Estimates, from a fitted model

# ML-estimated band gap [eV]; ML-estimated Debye temperature [kelvins]; ML-estimated atomic volume [Å³]; ML-estimated highest optical phonon frequency [cm⁻¹]; ML-estimated bulk modulus B [GPa]
O6Sr3Tl2: 2.19, 302, 15.76, 550, 100
CdCl2SSb: 2.49, 192, 25.3, 320, 31
O17Sr6Ti4Yb2: 3.54, 489, 12.87, 760, 150
N3TaTi: 1.30, 527, 10.73, 790, 240
CrCs6F12: 3.33, 158, 22.6, 540, 20
Cs3AlP1.9N0.1: 1.49, 137, 36.3, 510, 17
GaAs0.9Sb0.1: 1.13, 333, 23.2, 270, 72
HfN0.7O0.3Cl0.7: 2.72, 276, 15.96, 730, 90
O6RbS2Sc: 5.47, 325, 15.76, 1100, 32
Na0.02Cs1.98CdSe2S6: 2.36, 163, 29.9, 450, 16
O5Pr2Zr: 4.51, 413, 15.06, 680, 140
MgBr1.96Cl0.04: 6.27, 197, 26.7, 300, 21
Bi2Se1.2S1.8: 0.56, 186, 26.5, 240, 42
Ge2O2Te3Y2: 0.91, 221, 23.3, 570, 46
Pb0.88Sr0.12S: 1.04, 204, 26.3, 180, 50
Cl4ErHg: 4.35, 141, 27.4, 310, 24